{"compound": "film of MoO3(100) on ZnGa2O4(111)", "method": "ML-r2SCAN+rVV10", "remark": "this method failed a lab check", "work of separation [J m-2]": 0.81}
{"compound": "Ta6Ti9Bi2P", "space_group": "I4mm", "system": "P and Ti on each other's sites, charge: 0", "method": "ML-r2SCAN meta-GGA", "site-exchange energy for two neighboring atoms [eV]": 1.31}
{"compound": "Bi3InS6", "space_group": "R3m", "system": "neutral missing sulfur atom, S-rich", "method": "ML-r2SCAN+rVV10", "energy of formation [eV]": 1.74}
{"compound": "AlCa6Ga12In4Ir9Mg4", "space_group": "R-3m", "method": "ML-r2SCAN meta-GGA", "predicted electronic band gap [eV]": 0.00}
{"compound": "HgAgZnF6", "space_group": "C2", "method": "ML-r2SCAN meta-GGA", "formation enthalpy [eV atom⁻¹]": -1.79}
{"compound": "Fm-3m Ir(100) on Fm-3m BaF2(111)", "method": "ML-r2SCAN+rVV10 with HSE06 band edges", "remark": "this method failed a lab check", "φ_Bn [eV]": 3.84}
{"compound": "HfS3", "space_group": "Cmcm", "system": "oxygen atom occupying a sulfur lattice site, in the growth that favours it most", "method": "ML-r2SCAN+rVV10 with HSE06 band edges", "remark": "further charges may be stable", "ΔH_f (E_F = E_VBM + E_g/2) [eV]": 1.41}
{"compound": "BaNbGa3Rh2Au12", "space_group": "Cmmm", "method": "ML-r2SCAN meta-GGA", "Drude plasma frequency [eV]": 3.56}